{"formula": "CuGa2Si2", "sg": "P-3m1", "xc": "ML-r2SCAN meta-GGA", "K_0 [GPa]": 85}
{"formula": "Mn", "sg": "No. 225", "case": "(111) face", "xc": "an ML model of the study of adsorption in HSE06+D4 (starting from r2SCAN's structures)", "HSE06-D4 E_ad of H [eV]": -0.81}
{"formula": "Hg3Cu6P4S12", "sg": "No. 146", "case": "phosphorus vacancy (VP), in the growth regime where the defect forms most readily", "xc": "ML-r2SCAN with HSE06 band edges", "remark": "further charges may be stable", "defect formation energy with E_F halfway between the VBM and CBM [eV]": 1.81}
{"formula": "Y5O10Te2Cl3", "sg": "No. 12", "xc": "ML-r2SCAN meta-GGA", "estimated E_g [eV]": 4.08}
{"formula": "Sc4Se", "sg": "No. 166", "case": "neutral selenium vacancy (VSe), selenium chemical potential at its upper limit", "xc": "ML-r2SCAN meta-GGA", "formation enthalpy [eV]": 4.32}
{"formula": "C11H12NO5P", "sg": "No. 156", "xc": "ML-r2SCAN+rVV10", "m_e* [m_0]": 5.8}
{"formula": "Tc5FeRh2", "sg": "Amm2", "xc": "ML-r2SCAN meta-GGA", "estimated E_g [eV]": 0.00}
{"formula": "RuP2", "sg": "Pnnm", "xc": "ML-r2SCAN meta-GGA", "ε_∞ (r2SCAN)": 17.8}
{"formula": "amorphous Sr12Te62S26", "xc": "ML-r2SCAN with HSE06's shift", "remark": "a learned potential made the glass; this method failed a lab check", "estimated E_Tauc [eV]": 0.79}
{"formula": "Ru6ZnAl5", "sg": "Immm", "xc": "ML-r2SCAN meta-GGA", "K_0 [GPa]": 220}
{"formula": "film of LiI(110) on NiPS3(001)", "xc": "ML-r2SCAN+rVV10", "remark": "this method failed a lab check", "separation work [J/m^2]": 0.21}
{"formula": "film of ZnAl2O4(111) on NbRuSb(110)", "xc": "ML-r2SCAN+rVV10 with HSE06 band edges", "band offset VBM(ZnAl2O4) − VBM(NbRuSb) [eV]": -3.38}
{"formula": "KLi2Mn2Tl3O8", "sg": "P-3m1", "case": "(10-12) surface", "xc": "ML-r2SCAN meta-GGA", "surface formation energy [J/m^2]": 0.41}
{"formula": "film of ZrSe3(001) on BiAlO3(11-20)", "xc": "ML-r2SCAN+rVV10 with HSE06 band edges", "band offset VBM(ZrSe3) − VBM(BiAlO3) [eV]": 1.25}
{"formula": "Na2ZrSeS2", "sg": "P-31c", "xc": "ML-DD-r2SCANH with spin-orbit coupling", "estimated E_g [eV]": 2.52}
{"formula": "P4mm PbTiO3(100) on Fm-3m CaO(100), fit 2", "xc": "ML-r2SCAN+rVV10", "remark": "this method failed a lab check", "separation work [J/m^2]": 1.26}
{"formula": "Mg3Hf5", "sg": "P4/mmm", "xc": "ML-r2SCAN meta-GGA", "free-carrier plasma frequency [eV]": 3.19}
{"formula": "Ca3NbO5", "sg": "P21", "xc": "ML-HSE06 hybrid DFT", "electronic part of the relative permittivity (ε_el)": 4.03}
{"formula": "BeAsH", "sg": "Pmc21", "xc": "ML-HSE06 hybrid DFT", "electronic part of the relative permittivity (ε_el)": 6.97}
{"formula": "Y2Se3", "sg": "No. 70", "case": "(100) face", "xc": "ML-r2SCAN+rVV10", "valence band maximum below the vacuum level [eV]": 5.45}
{"formula": "Ir76P9Ta8Mo7 glass", "xc": "ML-r2SCAN meta-GGA", "remark": "a learned potential made the glass", "density (d) [g/cm3]": 15.89}
{"formula": "Zr", "sg": "No. 194", "case": "dilute Mn impurity", "xc": "ML-r2SCAN meta-GGA", "solution energy relative to the elemental solute [eV]": 0.36}
{"formula": "TlMn2AgS4", "sg": "No. 121", "case": "absolute temperature 300 K", "xc": "ML-r2SCAN+rVV10", "κ_L (isotopically pure) [W/m-K]": 1.29}
{"formula": "film of NbFeSb(110) on HfSiO4(100)", "xc": "ML-r2SCAN+rVV10 with HSE06 band edges", "band offset VBM(NbFeSb) − VBM(HfSiO4) [eV]": 4.27}